Surrogate-model predictions

## m-hafnium(IV) oxide, Ta<sub>Hf</sub>-W<sub>Hf</sub> associate
ML-estimated HSE results
association energy for Ta<sub>Hf</sub><sup>+</sup> + W<sub>Hf</sub><sup>+</sup> → (Ta<sub>Hf</sub>-W<sub>Hf</sub>)<sup>2+</sup> (energy released on pairing): -0.12 eV

## 4H-carborundum, Ru<sub>Si</sub>-N<sub>i</sub> associate
ML-HSE results
association energy for Ru<sub>Si</sub><sup>+</sup> + N<sub>i</sub><sup>+</sup> → (Ru<sub>Si</sub>-N<sub>i</sub>)<sup>2+</sup> (energy released on pairing): 0.78 eV